formula, symmetry, method, shear modulus [GPa]
RhAl3, Cmmm, ML-r2SCAN, 59
La₁₀Mg₂Nb₅Al₃, "P4/mmm, No. 123", ML-r2SCAN, 23.5
SrMn₂V₂O₈, "I4₁cd, No. 110", ML-r2SCAN+U, 38.5
FeCoSi4, Cmce, ML-r2SCAN, 114